two-layer TaMoS₄
functional: ML-r2SCAN+rVV10
remark: this method failed a lab check
energy per unit area required to separate the layers: 0.376 J m⁻²

two-layer VO(OH)₂
functional: ML-r2SCAN+rVV10
remark: this method failed a lab check
energy per unit area required to separate the layers: 0.933 J m⁻²